Properties predicted by machine learning for known or invented materials (not calculations).

When cubic YPtSb (110) with a monoclinic Pb2O3 (10-1) overlayer is calculated with ML-r²SCAN+rVV10 with HSE06 band edges, the valence band offset (Pb2O3 relative to YPtSb) is -1.81 eV.

We ran ML-RPBE on a (10-10) slab of Ca2PtGa3 [P63/mmc] and found that its DFT-RPBE adsorption energy E_ads of H is -0.32 eV.